Estimates from a network trained on simulations for materials that may not exist (not simulated directly)

crystal  symmetry  system  method  remark  result
Tl2Si2Se5  Cmcm  Se migration by the vacancy mechanism, charge: -2, path: the easiest  ML-r2SCAN+rVV10 on a learned potential's paths  -  diffusion barrier 0.68 eV
Sb2Te3  R-3m  Sb vacancy  ML-HSE06 hybrid DFT  further charges may be stable  (0/-) acceptor level above the valence band 0.00 eV